ML estimates

ML-r²SCAN run on AgRhF6 [P21/c, #14] finished: bulk/shear modulus ratio = 2.38